These calculated values have been blurred a little, so none is exact

## monoclinic HfO2, complex of Sn at a Hf site and a W atom occupying a Hf site
approximate HSE06 results
+2/+1 level relative to the VBM: 2.52 eV

## α-Al2O3, nearest-neighbor pair of a H_i interstitial and an yttrium atom occupying an aluminum site
approximate HSE06 results
binding energy (positive if they attract) (Y_Al(0) + H_i(-1) → Y_Al–H_i(-1)): 1.19 eV

## 4H-SiC (P63mc), complex of a Ge atom occupying a Si site and P in place of one Si atom
approximate HSE06 results
binding energy (positive if they attract) (Fermi level at mid-gap): 0.04 eV

## β-Ga2O3 (C2/m), nearest-neighbour configuration of the Be_Ga substitutional defect and Li on the Ga sublattice
approximate HSE06 results
transition level above valence band (-2/-3): 2.86 eV